Approximate values from a learned model for known or invented materials (not simulated directly).

Crystal & Theory & Remark & Formation energy [eV/atom] \\
\hline
amorphous P$_{0.69}$Si$_{0.23}$Hf$_{0.08}$O$_{0.94}$N$_{0.94}$ & ML-r2SCAN+rVV10 & a learned potential made the glass & -1.7 \\
amorphous In$_2$O$_3$-Nb$_2$O$_5$ (molar ratio 84:16) & ML-r2SCAN+rVV10 & a learned potential made the glass & -2.0 \\